Surrogate-model predictions for known or invented materials (not first-principles results)

Within ML-DFT (r2SCAN), Si–K–Na–P–O glass (26 at.% Si, 5.2 at.% K, 3.3 at.% Na, 2.6 at.% P and 62.8 at.% O) (remark: a learned potential made the glass) is found to have a static dielectric constant ε_0 of 5.00.
Hf–Si–O–N glass (26 at.% Hf, 12.2 at.% Si, 32.1 at.% O and 29.6 at.% N) was studied in ML-DFT (r2SCAN) (remark: a learned potential made the glass), where its static dielectric constant ε_0 equals 17.9.
Sc–La–Ba–Zr–O glass (23.5 at.% Sc, 10.1 at.% La, 4.9 at.% Ba, 2 at.% Zr and 59.4 at.% O) was studied in ML-DFT (r2SCAN) (remark: a learned potential made the glass), where its static dielectric constant ε_0 equals 20.9.
Ga–Sn–In–O glass (18.2 at.% Ga, 10.6 at.% Sn, 9.1 at.% In and 62.1 at.% O) was studied in ML-DFT (r2SCAN) (remark: a learned potential made the glass), where its static dielectric constant ε_0 equals 13.7.
Within ML-DFT (r2SCAN), Ga–Y–Te–Sc–O glass (16.6 at.% Ga, 8.9 at.% Y, 7.3 at.% Te, 5.8 at.% Sc and 61.5 at.% O) (remark: a learned potential made the glass) is found to have a static dielectric constant ε_0 of 15.2.
Within ML-DFT (r2SCAN), Si–B–P–O glass (24.7 at.% Si, 6.1 at.% B, 3 at.% P and 66.2 at.% O) (remark: a learned potential made the glass) is found to have a static dielectric constant ε_0 of 3.78.
Ge–Si–O glass (29.3 at.% Ge, 4 at.% Si and 66.7 at.% O) was studied in ML-DFT (r2SCAN) (remark: a learned potential made the glass), where its static dielectric constant ε_0 equals 5.35.
Within ML-DFT (r2SCAN), Mg–Na–O glass (45 at.% Mg, 6.7 at.% Na and 48.3 at.% O) (remark: a learned potential made the glass) is found to have a static dielectric constant ε_0 of 9.5.
Ge–Nb–Ta–O glass (25.1 at.% Ge, 5.1 at.% Nb, 1.9 at.% Ta and 67.8 at.% O) was studied in ML-DFT (r2SCAN) (remark: a learned potential made the glass), where its static dielectric constant ε_0 equals 7.6.
GeAsTe glass (atomic ratio Ge:As:Te = 54:19:27) was studied in ML-DFT (r2SCAN) (remark: a learned potential made the glass), where its static dielectric constant ε_0 equals 26.1.
Within ML-DFT (r2SCAN), amorphous Si67Al23Y10 oxide (remark: a learned potential made the glass) is found to have a static dielectric constant ε_0 of 5.61.
Within ML-DFT (r2SCAN), amorphous Si72B24Zr4 oxide (remark: a learned potential made the glass) is found to have a static dielectric constant ε_0 of 3.94.
Within ML-DFT (r2SCAN), amorphous Ge26Sn11Te47Se16 (remark: a learned potential made the glass) is found to have a static dielectric constant ε_0 of 29.1.
Within ML-DFT (r2SCAN), amorphous Si75Ba13Al12 oxynitride with 24% N (remark: a learned potential made the glass) is found to have a static dielectric constant ε_0 of 7.08.
amorphous B69Au15Si16 oxide was studied in ML-DFT (r2SCAN) (remark: a learned potential made the glass), where its static dielectric constant ε_0 equals 4.68.
Within ML-DFT (r2SCAN), Ti–Nb–Si–O glass (11.7 at.% Ti, 10.4 at.% Nb, 9.5 at.% Si and 68.4 at.% O) (remark: a learned potential made the glass) is found to have a static dielectric constant ε_0 of 14.8.
Si–La–Zr–O glass (19.2 at.% Si, 13.5 at.% La, 2.8 at.% Zr and 64.4 at.% O) was studied in ML-DFT (r2SCAN) (remark: a learned potential made the glass), where its static dielectric constant ε_0 equals 12.6.
Hf–Lu–O–N glass (32.3 at.% Hf, 4.8 at.% Lu, 44.6 at.% O and 18.2 at.% N) was studied in ML-DFT (r2SCAN) (remark: a learned potential made the glass), where its static dielectric constant ε_0 equals 22.1.
GeSeS glass (atomic ratio Ge:Se:S = 8:44:48) was studied in ML-DFT (r2SCAN) (remark: a learned potential made the glass), where its static dielectric constant ε_0 equals 6.06.
amorphous Zr33Hf26Si22Ti19 oxide was studied in ML-DFT (r2SCAN) (remark: a learned potential made the glass), where its static dielectric constant ε_0 equals 16.6.
Within ML-DFT (r2SCAN), Zr–Ti–Mg–O glass (29.6 at.% Zr, 2.4 at.% Ti, 2 at.% Mg and 66 at.% O) (remark: a learned potential made the glass) is found to have a static dielectric constant ε_0 of 23.8.
amorphous Hf51W49 oxynitride with 34% N was studied in ML-DFT (r2SCAN) (remark: a learned potential made the glass), where its static dielectric constant ε_0 equals 19.1.
Within ML-DFT (r2SCAN), Ga–In–Sn–Al–O glass (16.2 at.% Ga, 12.3 at.% In, 7.7 at.% Sn, 2.3 at.% Al and 61.5 at.% O) (remark: a learned potential made the glass) is found to have a static dielectric constant ε_0 of 13.6.
Within ML-DFT (r2SCAN), Ta–Hf–O glass (24.8 at.% Ta, 4.4 at.% Hf and 70.8 at.% O) (remark: a learned potential made the glass) is found to have a static dielectric constant ε_0 of 18.7.